compound, symmetry, case, theory, remark, result
La3O4Cl, #63, -, ML-r2SCAN, -, hole effective mass 3.1 m_e
Pa5Pb3Ge, #193, (10-10) surface plane, an ML model of the study of adsorption in HSE06 (starting from r²SCAN+rVV10's structures), -, HSE06 adsorption energy of CO -2.3 eV
Ho2Sb4SiS5, #12, -, ML-r2SCAN, -, elastic shear modulus 17 GPa
TaB deposited on CdSe(0001), -, -, ML-r2SCAN, -, areal energy density of the interface 1.6 J/m²
MgIrF6, Cmc21, "(110) surface, from the bulk band edges", ML-r2SCAN, -, ionization energy 7.8 eV
LiBa2InTe3, #186, "In–Ba antisite pair, charge: 0", ML-r2SCAN, -, antisite pair formation energy (nearby sites) 1.7 eV
amorphous Al4Co88Ta8, -, -, ML-r2SCAN, a learned potential made the glass, density 9.7 g/cm^3
MgHg3Se4, #215, Li dopant on a Hg site, ML-r²SCAN+rVV10 with HSE06 band edges, further charges may be stable, (-1/0) charge transition level above the VBM 0.0 eV
CaLaCoNiZn4, #11, (10-1) surface plane, ML-RPBE, -, ΔE_ads(CO) at the RPBE level -1.4 eV
2L-CuAlGa2Se6, -, -, ML-r²SCAN+rVV10, this method failed a lab check, work of adhesion (W_ad) 0.30 J/m²
crystalline WZr/SiO2 interface, -, -, ML-r2SCAN, a learned potential made the glass, ideal work of separation with unrelaxed surfaces 3.1 J/m²
BaAlIr2Au, #139, -, ML-r2SCAN, -, elastic shear modulus 37 GPa
Ta2Te2N, #136, (210) surface plane, ML-r²SCAN+rVV10, -, electron work function 4.5 eV
WRh3 deposited on SiGe(001), -, -, ML-r²SCAN with HSE06 band edges, this method failed a lab check, Schottky barrier to the conduction band 0.8 eV
CaY3SbAu3GaSi3, #194, (11-22) surface plane, ML-r2SCAN, -, electron work function 3.8 eV
HfSiS/MoSSe monolayer (Se side down) contact, -, -, ML-r²SCAN+rVV10 with HSE06 band edges, this method failed a lab check, Schottky barrier to the conduction band 1.2 eV
YPtSb(110)/MnTiO3(0001) heterojunction, -, -, ML-r²SCAN+rVV10 with HSE06 band edges, -, barrier height for holes going from YPtSb to MnTiO3 2.8 eV
LiCl(100)/BaAu2P4(001) heterojunction, -, -, ML-r²SCAN+rVV10 with HSE06 band edges, -, barrier height for holes going from LiCl to BaAu2P4 -3.0 eV
Mg9TiIn5Ir, I4/m, -, ML-r2SCAN, -, heat of formation -0.2 eV per atom
CaO, #225, Co dopant on a Ca site, ML-r²SCAN with HSE06 band edges, further charges may be stable, (0/+1) charge transition level above the VBM 1.6 eV
Ta21V3N14, #166, -, ML-r2SCAN, -, predicted band gap 0.0 eV
Heusler Pd2HfIn, -, (111) surface plane, ML-LDA, -, specific surface energy 1.8 J/m²
Mn3O, Pnma, -, ML-r2SCAN, -, average linear thermal expansivity at T = 300 K 16 ×10⁻⁶ K⁻¹
Li4SrP2, #166, -, ML-HSE06, -, predicted band gap 1.7 eV
amorphous Ge39Al32Sr29 oxide, -, -, ML-r2SCAN, a learned potential made the glass, predicted bandgap energy with band tails included 3.8 eV
V3WS6, #182, -, ML-r2SCAN, without LO-TO splitting, maximum zone-center phonon frequency (no LO-TO splitting) 433 1/cm
β-In0.25Ga1.75O3–β-AlIn0.25Ga0.75O3 heterointerface (substrate: β-Al0.75Ga1.25O3(001)), -, -, an ML model of a dielectric-dependent hybrid + spin-orbit coupling, this method failed a lab check, barrier height for electrons going from β-In0.25Ga1.75O3 to β-AlIn0.25Ga0.75O3 0.7 eV
Sn, #141, tungsten dissolved at low concentration, ML-r2SCAN, -, impurity solution energy relative to its pure element 3.1 eV
β-Al0.5In0.25Ga1.25O3–β-Al1.5In0.25Ga0.25O3 heterointerface (substrate: β-Al0.25In0.25Ga1.5O3(010)), -, -, an ML model of a dielectric-dependent hybrid + spin-orbit coupling, this method failed a lab check, barrier height for electrons going from β-Al0.5In0.25Ga1.25O3 to β-Al1.5In0.25Ga0.25O3 0.7 eV
MnTeO4, #14, -, ML-r²SCAN+U, -, hole effective mass 5 m_e
VGa3Co2Sn6Se3, #14, -, ML-HSE06, -, predicted band gap 0.0 eV
SrCa2As2, #164, -, ML-r²SCAN+rVV10, -, average electron effective mass 0.7 m_e